Estimated by a model fitted to DFT

estimated r2SCAN+rVV10 run on TiIr3(110) [Pm-3m] on ScGe(010) [Cmcm] finished: work of separation = 4.57 J/m²
estimated r2SCAN+rVV10 run on CuPd(110) on a MoSi2(110) substrate (remark: this method has passed no lab check, and failed one on pairs that react) finished: work of separation = 3.83 J/m²
estimated r2SCAN+rVV10 run on Fe4N(100) [Pm-3m] on Zr3Si(100) [P4_2/n] finished: work of separation = 3.74 J/m²
estimated r2SCAN+rVV10 run on Au(100) [Fm-3m] on Ba3Nb2O8(01-12) [R-3m] (remark: this method failed a lab check: work of separation) finished: work of separation = 0.55 J/m²
estimated r2SCAN+rVV10 run on R-3m Ge4As2Te7(0001) on I4/mmm Ba4Sb2O(001) finished: work of separation = 0.53 J/m²
estimated r2SCAN+rVV10 run on Sr(111) on a Mo2N(101) substrate (remark: this method has passed no lab check, and failed one on pairs that react) finished: work of separation = 2.48 J/m²
estimated r2SCAN+rVV10 run on Na(110) on LiGaO2(100) (β-NaFeO2 structure) (remark: this method failed a lab check: a work of adhesion's change between two substrates) finished: work of separation = 1.47 J/m²
estimated r2SCAN+rVV10 run on MgAl2O4(110) [Fd-3m] on BaNiO3(11-20) [P6_3/mmc] finished: work of separation = 1.19 J/m²